{"compound": "TiIn2Cu5Pb2Au16", "space_group": "Cm", "system": "(310) surface", "method": "ML-r2SCAN meta-GGA", "E_vac − E_F [eV]": 4.55}
{"compound": "Cmcm InPO4(010)/P4/mbm RbAlF4(001) junction", "method": "ML-r²SCAN+rVV10 with HSE06 band edges", "valence-band offset (InPO4 minus RbAlF4) [eV]": -1.96}
{"compound": "Pd2HgSiSe4", "space_group": "No. 31", "system": "palladium–mercury anti-site defect pair, charge: 0", "method": "ML-r2SCAN meta-GGA", "formation energy of a close antisite pair [eV]": 1.07}
{"compound": "Fe3Sn2", "space_group": "Pnma", "system": "(112) surface", "method": "ML-DFT (PBEsol)", "E_vac − E_F [eV]": 4.53}